Machine-learning estimates, not calculations

TiN, In_N-V_N pair, rock-salt
functional: ML-r2SCAN
long-range migration barrier: 3.87 eV

HfO2 [P21/c], Ni migration by the interstitial mechanism, monoclinic, charge +1
functional: ML-predicted r2SCAN
migration energy: 2.65 eV

TiO2 [P42/mnm], interstitially diffusing Te in charge state -2, rutile
functional: ML-estimated HSE06
migration enthalpy: 1.25 eV

HfZrO4 [Pc], migration of interstitial Se, ordered ferroelectric, charge -2
functional: estimated r2SCAN
long-range migration barrier: 1.17 eV

TaN, N-site Pt with an adjacent N vacancy, WC-type
functional: ML-r2SCAN
kinetic barrier to long-range diffusion: 5.02 eV

CaF2, Cl_F with a neighbouring V_F in charge state +1, fluorite-type
functional: ML-predicted r2SCAN
long-range migration barrier: 1.78 eV

InP, Te substituting P and migrating via a P vacancy with charge +4, zinc-blende
functional: surrogate r2SCAN
diffusion barrier: 2.06 eV

Pt [Fm-3m], Ag hopping via vacancies, fcc, on Pt's site, paired with a vacancy of Pt
functional: ML-r2SCAN
migration barrier: 1.43 eV

AlN, diffusing Mo interstitials in charge state 0, wurtzite
functional: ML-estimated r2SCAN
migration barrier: 2.27 eV

La2O3 [P-3m1], vacancy-mediated Li_La (V_La partner) [-5], hexagonal
functional: surrogate r2SCAN
activation energy for migration: 1.14 eV

C [Fd-3m], Bi migration by the vacancy mechanism, diamond-cubic, on C's site, paired with a vacancy of C, charge 0
functional: ML-r2SCAN
rate-limiting migration barrier: 10.77 eV

bixbyite Y2O3, Na_int [+1]
functional: ML-predicted r2SCAN
energy barrier for diffusion (excluding formation): 1.43 eV

Cu2O [Pn-3m], +1 state of interstitial I atoms, cuprite
functional: ML-HSE06
migration barrier: 0.51 eV

fcc Cu, B_Cu bound to a nearest-neighbour Cu vacancy
functional: ML-r2SCAN
migration energy: 0.91 eV

SiGe [F-43m], +3 state of Fe_i, ordered zinc-blende
functional: estimated r2SCAN
hopping barrier for long-range diffusion: 0.9 eV

YF3, Sn interstitial, q = +4, orthorhombic
functional: ML-predicted HSE06
hopping barrier for long-range diffusion: 2.04 eV

AlAs [F-43m], Cd migration by the vacancy mechanism, zinc-blende, on Al's site, paired with a vacancy of Al, charge -4
functional: ML-r2SCAN
hopping barrier for long-range diffusion: 1.82 eV

Si3N4, diffusing Se interstitials in charge state +2, β-phase
functional: surrogate r2SCAN
migration enthalpy: 0.29 eV

GeO2, vacancy-mediated C_O (V_O partner) [+2], α-quartz
functional: estimated HSE06
diffusion barrier: 2.85 eV

TiC [Fm-3m], Ga_C-V_C pair, rock-salt
functional: ML-estimated r2SCAN
energy barrier for diffusion (excluding formation): 4.68 eV

rutile SnO$_2$, interstitial vanadium diffusion, +5 charge state
functional: surrogate r²SCAN
migration barrier: 0.64 eV

θ-Al2O3, interstitial C carrying total charge +4
functional: ML-estimated r2SCAN
migration barrier: 1.58 eV

ZnSe [F-43m], F migration by the vacancy mechanism, zinc-blende, on Se's site, paired with a vacancy of Se, charge +3
functional: ML-predicted HSE06
long-range migration barrier: 1.49 eV

Si, -2 state of Ge interstitial, diamond-cubic
functional: ML-predicted r2SCAN
long-range migration barrier: 0.81 eV